The numbers that follow are not calculations or measurements: all are machine-learned estimates of what the specified method would give. Some random noise has been added.

The binding energy (energy cost of separating the pair) for neutral defects obtained with ML-predicted HSE06 hybrid DFT for interstitial Au paired with interstitial Mo in zinc-blende cadmium telluride is 1.5 eV.
ML-predicted r2SCAN meta-GGA puts the relaxed separation energy per unit area for an interface holding 2.4 Cr atoms per square nanometre between Au(001) and SiO2(101) (α-cristobalite structure) (remark: not checked against measurements) at 0.2 J m⁻².
We report the ML-predicted r2SCAN meta-GGA segregation energy (best interface site versus semiconductor bulk, negative values favour pile-up) for As on a host lattice site at the junction of Ir and Si(111) (remark: an idealized interface) as -0.5 eV.
For reference, the ML-predicted HSE06 hybrid DFT binding energy for neutral defects (energy released on pairing) for Sb on O's site next to interstitial Sc in hexagonal La2O3 (P-3m1) is 3.54 eV.
The ML-predicted r2SCAN meta-GGA functional places the bulk-to-interface segregation energy for Sn substituting for Si at the Sc5Sn3/Si(001) interface (remark: an idealized interface) at -0.8 eV.
In this work, the binding energy of the complex for neutral pair from neutral constituents (positive means attraction) for the complex formed by substitutional Pd on the Al site and a vacant Al site (PdAl–VAl) in AlN at the ML-predicted HSE06 hybrid DFT level is 0.96 eV.
Based on ML-predicted r2SCAN meta-GGA, the segregation energy for an extra Ti atom between lattice sites at the Si(001) face beneath a layer of YAs (remark: an idealized interface) is estimated at -0.6 eV.
ML-predicted r2SCAN meta-GGA puts the interface segregation energy (referenced to the dopant inside the semiconductor, negative if the best interface site attracts it) for the Zn_i defect sitting between the Co film and the SiGe(110) surface (remark: an idealized interface) at -2.29 eV.
Within ML-predicted r2SCAN meta-GGA, the work of separation for Ag(111)/Al2O3(0001) (corundum structure) with 13.9 atoms/nm² of F between film and substrate (remark: not checked against measurements) comes to 2.0 J m⁻².
The ML-predicted HSE06 hybrid DFT result for the association energy for neutral defects (positive means attraction) of a complex of silicon-site palladium and a hafnium interstitial defect in zinc-blende Si0.5Ge0.5 (F-43m, #216, ordered alloy structure) is 1.9 eV.
We consider a layer of In(101) on a substrate of Mo2C(111) (ζ-Fe2N type) with a sheet density of 3.1e14 H atoms per cm² sandwiched between them (remark: not checked against measurements), for which the ML-predicted r2SCAN meta-GGA relaxed work of adhesion is 1.5 J m⁻².
Method: ML-predicted r2SCAN meta-GGA; property: dopant segregation energy (positive if the dopant prefers the semiconductor interior to every interface site); structure: the W (bcc)/Si(001) interface with the Al_i defect (remark: an idealized interface); value: -2.3 eV.
ML-predicted HSE06 hybrid DFT complex binding energy (neutral pair from neutral constituents, positive if bound) for the nickel interstitial next to the oxygen interstitial in diamond-cubic germanium (Fd-3m): 0.4 eV.
In ML-predicted r2SCAN meta-GGA, the interface segregation energy associated with the N_Si substitutional defect at the HfGa3 (relaxed from COD 1522705)/Si(110) interface (remark: an idealized interface) is about -3.1 eV.
At the ML-predicted r2SCAN meta-GGA level, the solute segregation energy (energy with the dopant at its preferred interface site less that with it in the semiconductor) for one Au atom in an interstitial position at the junction of NbH2 and Si(110) (remark: an idealized interface) is -2.36 eV.
For Cd on N's site next to vanadium on N's site in Si2N2O (Cmc21), we find the ML-predicted HSE06 hybrid DFT E_bind for neutral defects (energy released on pairing) to be 1.02 eV.
Within ML-predicted HSE06 hybrid DFT, the association energy (neutral pair from neutral constituents, positive = bound) for the nitrogen–yttrium complex (N_Si–Y_Si) in zinc blende SiGe (an ordered alloy) comes to 1.44 eV.
In the ML-predicted HSE06 hybrid DFT description of a defect pair of an interstitial W atom and an interstitial Nb atom (W_i–Nb_i) in zinc blende Si0.5Ge0.5 (compositionally ordered alloy), the pairing energy for neutral pair from neutral constituents (energy released on pairing) is 1.19 eV.
